Rough figures, taken from calculations and perturbed at random.

Q: What is the approximate r2SCAN+rVV10 work of separation W_sep for the Hf₅Si₃(0001) (P6₃/mcm)/CaF₂(111) (Fm3̄m) interface (remark: this method failed a lab check: work of separation)? A: about 1.09 J/m².
Approximate r2SCAN+rVV10 work of separation W_sep for the FeP₂(001) (Pnnm)/ZnAs(001) (Pbca) interface: about 1.76 J/m².
With exchange and correlation described by approximate r2SCAN+rVV10, the work of separation W_sep for the Sc₂C(101̄0) (P3̄m1)/Ca₄Bi₂O(001) (I4/mmm) interface (remark: this method failed a lab check: work of separation) is about 1.36 J/m².
Modelling the Zr-terminated aluminium diboride-structured ZrB₂(0001)/Cu(111) interface with approximate r2SCAN+rVV10, one finds that the work of separation W_sep is 4.29 J/m².
We report the approximate r2SCAN+rVV10 work of separation W_sep for the Ta(110) (Im3̄m)/Mg₂PN₃(100) (Cmc2₁) interface (remark: this method failed a lab check: work of separation) as about 1.88 J/m².
For Cmcm NiB(111) on F-43m ZnS(110) (remark: this method failed a lab check: work of separation), the work of separation W_sep at the approximate r2SCAN+rVV10 level of theory is about 0.63 J/m².
